Estimated by a model fitted to DFT

Task: estimate the surrogate HSE06 result for Y at a site normally held by Zr next to P substituting for Zr in monoclinic ZrO2.
Answer: binding energy of the complex formed via P_Zr(+1) + Y_Zr(-1) → P_Zr–Y_Zr(0) 0.57 eV

Task: estimate the surrogate HSE06 result for substitutional La on the Al sublattice next to S replacing an O atom in alpha-Al2O3 in R-3c.
Answer: binding energy (positive if they attract) (between neutral defects) 0.35 eV

Q: What does surrogate HSE06 give for B on Si's site next to Ge on C's site in 3C-SiC in F-43m?
A: The fixed-charge binding energy for B_Si(0) + Ge_C(+1) → B_Si–Ge_C(+1) is 2.07 eV.

Q: What does ML-HSE06 give for a vacancy left by a missing O atom adjacent to Li substituting for Hf in HfO2 in Pca21?
A: The energy released by the reaction Li_Hf(-3) + v_O(+1) → Li_Hf–v_O(-2) is 1.37 eV.

Q: What does surrogate HSE06 give for Mo on the Ga sublattice next to the Ti-on-Ga substitution in β-Ga2O3?
A: The stabilization energy of the pair in Mo_Ga(+3) + Ti_Ga(+1) → Mo_Ga–Ti_Ga(+4) is -1 eV.

Task: estimate the estimated HSE06 result for the Lu_In-Cl_i pair in bixbyite In2O3 in Ia-3.
Answer: binding energy for E_F pinned at the conduction band's bottom 0.25 eV